triclinic AgRhS$_{4}$ (space group P-1); ML-r²SCAN; shear modulus μ: 24.2 GPa
glassy Ta$_{19.9}$Lu$_{12.2}$O$_{67.9}$; ML-r²SCAN with HSE06's shift (remark: a learned potential made the glass; this method failed a lab check); estimated optical band gap (Tauc): 4.84 eV
Ge(TeO3)2 (space group P21/c), neutral Ge vacancy, Ge-rich; ML-r²SCAN; ΔE$_{f}$: 9.72 eV
monoclinic ZrTi$_{2}$S$_{4}$ (space group C2/m); ML-r²SCAN+rVV10; K$_{0}$: 91 GPa
monoclinic Y$_{4}$SeS$_{5}$ (space group P2/m), temperature: 300 K; ML-r²SCAN; monoisotopic lattice thermal conductivity: 4.1 W/m·K
glassy tungsten-molybdenum-nitrogen (44 at.% W, 21 at.% Mo and 35 at.% N); ML-r²SCAN (remark: a learned potential made the glass); density (d): 13.72 g/cm3
tetragonal SrPdAl(102) slab (space group P4/nmm); ML-r²SCAN; surface energy: 0.72 J/m²
tetragonal ScNi$_{5}$S(100) slab (space group P4/mmm); ML-r²SCAN; work function Φ: 4.30 eV